Formula  Symmetry  System  Functional  Solution energy E_sol (elemental solute reference) [eV]
Sn  Fd-3m  dilute V solute  ML-r²SCAN  1.8